# ML estimates for known or invented materials (not calculations)

Y<sub>4</sub>ON<sub>3</sub> (space group R-3m, #166); ML-r2SCAN, quasi-harmonic to first order; direction-averaged linear expansion coefficient α<sub>L</sub>(300 K) computed with the r2SCAN functional: 8.3 10⁻⁶/K
Ba2V3O9 (space group P21), Ba migration by the vacancy mechanism, charge: 2, path: the easiest; ML-r2SCAN+U on a learned potential's paths; migration barrier E<sub>m</sub>: 1.25 eV